Surrogate-model predictions

We ran ML-estimated DFT (r2SCAN) on diffusion of interstitial Pt in fluorite-type calcium difluoride (1+ charge state) and found that its migration barrier is 1.73 eV.
When vacancy-assisted diffusion of substitutional Au on N sites in rock-salt titanium(III) nitride is calculated with ML-DFT (r2SCAN), the migration barrier is 3.42 eV.
When the Si–Cu complex (Siᵢ–Cuᵢ) in α-quartz silicon(IV) oxide (No. 154) is calculated with ML-predicted hybrid DFT (HSE06) (remark: shallow levels aren't counted), the (0/-) acceptor level above the valence band is 6.42 eV.
We ran surrogate hybrid DFT (HSE06) on the Li–Ti complex (Liᵢ–Ti_Al) in alpha-aluminium oxide (No. 167) (remark: shallow levels aren't counted) and found that its (0/2-) transition level below the conduction band is 0.25 eV.
We ran surrogate hybrid DFT (HSE06) on the Si–I complex (SiGa–IN) in wurtzite gallium mononitride and found that its E_bind for I_N (q = 0) + Si_Ga (q = +1) → (I_N–Si_Ga) (q = +1) (isolated defects minus complex) is 0.29 eV.
When the Cr–Al complex (Crᵢ–Al_Hf) in monoclinic hafnium dioxide (No. 14) is calculated with ML-predicted hybrid DFT (HSE06) (remark: shallow levels aren't counted), the (0/-) acceptor level above the valence band is 4.16 eV.
When the Te–C complex (TeSi–CSi) in 4H-carborundum is calculated with surrogate hybrid DFT (HSE06) (remark: shallow levels aren't counted), the (2+/+) double donor level above the valence band is 1.96 eV.
We ran ML-predicted hybrid DFT (HSE06) on Ca on Ge's site next to P on O's site in α-quartz GeO2 (P3121) and found that its E_bind for Ca_Ge (q = -2) + P_O (q = 0) → (Ca_Ge–P_O) (q = -2) (isolated defects minus complex) is 0.69 eV.
When C on Ge's site next to Sb on Ge's site in diamond-cubic Ge (Fd-3m) is calculated with ML-estimated hybrid DFT (HSE06), the E_bind for Fermi energy at the valence band edge (isolated defects minus complex) is -0.05 eV.
We ran ML-predicted hybrid DFT (HSE06) on the Ca–B complex (CaW–BW) in 2H-tungsten(IV) sulfide and found that its E_bind for B_W (q = -1) + Ca_W (q = 0) → (B_W–Ca_W) (q = -1) (isolated defects minus complex) is 1.4 eV.
When I on O's site next to Na on Ti's site in tetragonal SrTiO3 (I4/mcm) is calculated with ML-estimated hybrid DFT (HSE06) (remark: shallow levels aren't counted), the (2+/0) transition level above the valence band is 0.86 eV.
When vacancy-assisted diffusion of substitutional N on O sites in zircon-type hafnium(IV) silicate (neutral charge state) is calculated with ML-estimated DFT (r2SCAN), the migration barrier is 3.14 eV.
When the Ge–Al complex (GeMg–AlMg) in MgO (magnesium monoxide) (No. 225) is calculated with ML-estimated hybrid DFT (HSE06) (remark: shallow levels aren't counted), the (3+/+) transition level above the valence band is 3.88 eV.
When Cd migration by the vacancy mechanism in BN (F-43m) (zinc-blende, on B's site, paired with a vacancy of B, charge -4) is calculated with ML-predicted hybrid DFT (HSE06), the migration barrier is 3.43 eV.
When the Zn–Li complex (ZnY–LiY) in bixbyite yttrium(III) oxide is calculated with surrogate hybrid DFT (HSE06), the E_bind for Li_Y (q = -1) + Zn_Y (q = -1) → (Li_Y–Zn_Y) (q = -2) (isolated defects minus complex) is 0.42 eV.
When the Ni–B complex (Niᵢ–B_Si) in sinoite (disilicon dinitride oxide) is calculated with surrogate hybrid DFT (HSE06), the E_bind for B_Si (q = -1) + Niᵢ (q = +1) → (B_Si–Niᵢ) (q = 0) (isolated defects minus complex) is 1.56 eV.
When the Zr–Nb complex (ZrSn–NbSn) in cassiterite (tin(IV) oxide) is calculated with ML-predicted hybrid DFT (HSE06), the E_bind for Fermi energy at the valence band edge (isolated defects minus complex) is 0.01 eV.
When the Ba–Al complex (BaZr–AlZr) in monoclinic zirconium oxide is calculated with surrogate hybrid DFT (HSE06) (remark: shallow levels aren't counted), the (0/-) acceptor level above the valence band is 0.91 eV.
We ran ML-predicted hybrid DFT (HSE06) on the Sr–Mg complex (SrSi–MgSi) in β-trisilicon tetranitride and found that its E_bind for Fermi energy at mid-gap (isolated defects minus complex) is -1.2 eV.
We ran ML-hybrid DFT (HSE06) on Sr on Zr's site next to interstitial Cu in HfZrO4 (Pc) (an ordered alloy) (remark: shallow levels aren't counted) and found that its (0/-) acceptor level above the valence band is 2.66 eV.
When diffusion of interstitial P in bulk 2H-molybdenum(IV) sulfide (1- charge state) is calculated with ML-DFT (r2SCAN), the migration barrier is 0.99 eV.
We ran ML-hybrid DFT (HSE06) on the Li–Fe complex (LiAl–FeAl) in wurtzite aluminium nitride and found that its E_bind for Fe_Al (q = 0) + Li_Al (q = -2) → (Fe_Al–Li_Al) (q = -2) (isolated defects minus complex) is 0.23 eV.
When the Fe–C complex (FeIn–CAs) in CuAu-type As₂GaIn (an ordered alloy) is calculated with ML-predicted hybrid DFT (HSE06), the E_bind for Fermi energy at the valence band edge (isolated defects minus complex) is -0.04 eV.
When the Fe–As complex (Feᵢ–As_W) in 2H-tungsten(IV) selenide (No. 194) is calculated with ML-estimated hybrid DFT (HSE06), the E_bind for neutral pair from neutral constituents (isolated defects minus complex) is 1.59 eV.